At the ML-r2SCAN+rVV10 level, Na2TiS3 in C2/m (at a temperature of 300 K) shows a lattice thermal conductivity κ_pure of isotopically pure material of 1.96 W/mK.
At the ML-DFT-r2SCAN level, Li2YScC2 in R3m shows an average LTC at 300 K excluding isotope scattering, from r2SCAN Boltzmann transport calculations of 13.4 W/mK.
At the ML-r2SCAN+U level, Cr3BO6 in Pnma (at a temperature of 300 K) shows a lattice thermal conductivity κ_pure of isotopically pure material of 33 W/mK.
According to ML-DFT-r2SCAN, BaTi4(PO4)6 in R-3 (at a temperature of 300 K) has a lattice thermal conductivity κ_pure of isotopically pure material of 1.78 W/mK.
According to ML-r2SCAN+rVV10, GaPbBS4 in P2_1 (at a temperature of 300 K) has a lattice thermal conductivity κ_pure of isotopically pure material of 0.89 W/mK.
According to ML-DFT-r2SCAN, HfTl2Ag2Sb2Te8Au2 in P-1 (at a temperature of 300 K) has a lattice thermal conductivity κ_pure of isotopically pure material of 0.277 W/mK.
At the ML-DFT-r2SCAN level, Ba14Ca8PbSe7O44 in P-1 (at a temperature of 300 K) shows a lattice thermal conductivity κ_pure of isotopically pure material of 1.27 W/mK.
At the ML-DFT-r2SCAN level, Ba2YGaO5 in Imma shows an average LTC at 300 K excluding isotope scattering, from r2SCAN Boltzmann transport calculations of 2.11 W/mK.
According to ML-DFT-r2SCAN, Y3InS6 in I4_1/amd (temperature: 300) has an average LTC at 300 K excluding isotope scattering, from r2SCAN Boltzmann transport calculations of 4.3 W/mK.
According to ML-DFT-r2SCAN, Rb2TiTe3O12 in P2_1/c (at a temperature of 300 K) has a lattice thermal conductivity κ_pure of isotopically pure material of 2.75 W/mK.
At the ML-DFT-r2SCAN level, ScSbO4 in P2/c shows an average LTC at 300 K excluding isotope scattering, from r2SCAN Boltzmann transport calculations of 16.0 W/mK.
At the ML-r2SCAN+U level, CsScF4 in Immm (at 300 K) shows a lattice thermal conductivity κ_pure of isotopically pure material of 1.51 W/mK.
At the ML-DFT-r2SCAN level, Cs2AgGePF12 in P-1 (at a temperature of 300 K) shows a lattice thermal conductivity κ_pure of isotopically pure material of 0.46 W/mK.
At the ML-r2SCAN+D4 level, K3NaAl4Sn2S12 in C2/m (temperature: 300) shows an average LTC at 300 K excluding isotope scattering, from r2SCAN Boltzmann transport calculations of 1.12 W/mK.
According to ML-r2SCAN+rVV10, K3AlAs2 in Cmce has an average LTC at 300 K excluding isotope scattering, from r2SCAN Boltzmann transport calculations of 1.07 W/mK.
According to ML-r2SCAN+rVV10, RbY2AsTe2 in P63/mmc (at 300 K) has a lattice thermal conductivity κ_pure of isotopically pure material of 3.10 W/mK.
According to ML-DFT-r2SCAN, RaZnO2 in Pnma (at a temperature of 300 K) has a lattice thermal conductivity κ_pure of isotopically pure material of 3.15 W/mK.
At the ML-DFT-r2SCAN level, MgTi2O4 in F-43m (temperature: 300) shows an average LTC at 300 K excluding isotope scattering, from r2SCAN Boltzmann transport calculations of 22.0 W/mK.
According to ML-r2SCAN+rVV10, La2HfO5 in Pnma has an average LTC at 300 K excluding isotope scattering, from r2SCAN Boltzmann transport calculations of 4.2 W/mK.
At the ML-DFT-r2SCAN level, ErZnAsSe in P4/nmm (at a temperature of 300 K) shows a lattice thermal conductivity κ_pure of isotopically pure material of 3.6 W/mK.
According to ML-r2SCAN+rVV10, Sr2Ca7Al2Sb8 in P2_1/c (at a temperature of 300 K) has a lattice thermal conductivity κ_pure of isotopically pure material of 1.20 W/mK.
According to ML-r2SCAN+rVV10, BiInTeS2 in P2_1/m (at a temperature of 300 K) has a lattice thermal conductivity κ_pure of isotopically pure material of 1.05 W/mK.
At the ML-DFT-r2SCAN level, Dy3Si2O6Cl5 in C2/m (at a temperature of 300 K) shows a lattice thermal conductivity κ_pure of isotopically pure material of 1.66 W/mK.
At the ML-r2SCAN+rVV10 level, La3CuSnS7 in P6_3 (at a temperature of 300 K) shows a lattice thermal conductivity κ_pure of isotopically pure material of 1.87 W/mK.